Rough figures, taken from calculations and perturbed at random.

The conduction band offset (BiOCl relative to Mo₀.₅W₀.₅Te₂) obtained with approximate r2SCAN+rVV10 with HSE06 band edges for 1L-BiOCl/1L-W₀.₅Mo₀.₅Te₂ is about -1.0 eV.
Note that the approximate r2SCAN+rVV10 with HSE06 band edges conduction band offset (CaFI relative to CdCl₂) for 1L-CaFI/1L-CdCl₂ is 1.74 eV.
In the case of 1L-In2Se3-oct/1L-PtO₂, the conduction band offset (In₂Se₃-oct relative to PtO₂) from approximate r2SCAN+rVV10 with HSE06 band edges is about -0.4 eV.
For 1L-HfS₂/1L-ZrNCl, the approximate r2SCAN+rVV10 with HSE06 band edges conduction band offset (HfS₂ relative to ZrNCl) is about -0.11 eV.
